Machine-learning estimates for possibly hypothetical materials (not simulated directly).

When SrScGaSiO6 (space group P21/c) is calculated with ML-r²SCAN, the electron effective mass is 0.54 electron masses. We ran ML-r2SCAN+rVV10 on orthorhombic Cd₃SrCl₈ (space group Ibam) and found that its electron effective mass is 0.41 electron masses. When triclinic C₁₇H₁₀Br₂O₄Se (space group P1̄) is calculated with ML-r2SCAN+rVV10, the electron effective mass is 6.2 electron masses. When trigonal Hg₂Cs₃Se₉ (space group P3̄m1) is calculated with ML-r²SCAN, the electron effective mass is 0.53 electron masses. We ran ML-r2SCAN+rVV10 on orthorhombic CuP₄Se₄I (space group Cmce) and found that its electron effective mass is 1.67 electron masses. When monoclinic Ni₁₂TiSc₆O₂₃ (space group P2/c) is calculated with ML-r2SCAN+U, the electron effective mass is 6.1 electron masses. We ran ML-r²SCAN on hexagonal Ge₂MoW₃Se₁₂ (space group P6̄m2) and found that its electron effective mass is 0.64 electron masses. We ran ML-r²SCAN on trigonal Ba₃B₃Ir₃O₁₁F₂ (space group P3̄) and found that its electron effective mass is 2.09 electron masses. When monoclinic TiNa₂F₈ (space group C2/m) is calculated with ML-r²SCAN, the electron effective mass is 13.9 electron masses. We ran ML-r²SCAN on monoclinic Li₂OsMo₃O₅Cl₃ (space group P2₁/m) and found that its electron effective mass is 7.0 electron masses. We ran ML-r2SCAN+U on trigonal RhGa₂Ba₃O₉ (space group P3̄m1) and found that its electron effective mass is 3.6 electron masses. When monoclinic Ta₃YO₉ (space group P2₁) is calculated with ML-r²SCAN, the electron effective mass is 1.30 electron masses. When C13H8Br2FNO (space group P-1) is calculated with ML-r2SCAN+rVV10, the electron effective mass is 6.1 electron masses. When monoclinic Ce₂MnO₆ (space group C2) is calculated with ML-r2SCAN+rVV10, the electron effective mass is 13.7 electron masses. We ran ML-r²SCAN on monoclinic FeMnYSrO₆ (space group Cm) and found that its electron effective mass is 1.14 electron masses. We ran ML-HSE06 with spin-orbit coupling where it matters, over all directions on rhombohedral B₆WO₁₂ (space group R3̄) and found that its electron effective mass is 4.6 electron masses. When cubic AgGaCr₄Te₄S₄ (space group F4̄3m) is calculated with ML-r²SCAN, the electron effective mass is 0.47 electron masses. We ran ML-r²SCAN on tetragonal Cu₂YAcO₂Te₂ (space group P4mm) and found that its electron effective mass is 0.86 electron masses. When orthorhombic SnBaSiO₅ (space group Pna2₁) (carriers: electrons) is calculated with ML-HSE06 with spin-orbit coupling where it matters, over all directions, the electron effective mass is 0.44 electron masses. When antifluorite lithium polonide is calculated with ML-r2SCAN+rVV10, the electron effective mass is 0.236 electron masses. We ran ML-r2SCAN+U+rVV10 on triclinic TeW₂SI₆ (space group P1) and found that its electron effective mass is 1.97 electron masses. When Ba2MgSnSe5 (space group Cmc21) is calculated with ML-r2SCAN+rVV10, the electron effective mass is 0.244 electron masses. We ran ML-r²SCAN on ZnMnO2 (space group Pna21) and found that its electron effective mass is 0.29 electron masses. We ran ML-r²SCAN on tetragonal Li₂(OH)Cl (lithium hydroxide chloride) (space group I4̄) and found that its electron effective mass is 0.53 electron masses. We ran ML-r2SCAN+rVV10 on triclinic Bi₆Ga₂CaBa₃K₂ (space group P1) and found that its electron effective mass is 0.52 electron masses. We ran ML-r²SCAN on tetragonal AlInCdSe₄ (space group I4̄) and found that its electron effective mass is 0.193 electron masses. We ran ML-r2SCAN+rVV10 on TiSIBr (space group P-1) and found that its electron effective mass is 2.9 electron masses. We ran ML-r²SCAN on triclinic Cs₄VP₃PdO₁₃ (space group P1̄) and found that its electron effective mass is 28 electron masses. When tetragonal LaHgSe₂F (space group P4/nmm) is calculated with ML-r²SCAN, the electron effective mass is 0.264 electron masses. We ran ML-r2SCAN+rVV10 on orthorhombic GeSb₂Cl₁₂F₂ (space group Pbam) and found that its electron effective mass is 1.06 electron masses. When AgCd2ZnF8 (space group P-1) is calculated with ML-r²SCAN, the electron effective mass is 16.7 electron masses. When triclinic La₂PbS₄ (space group P1) is calculated with ML-r2SCAN+rVV10, the electron effective mass is 0.96 electron masses.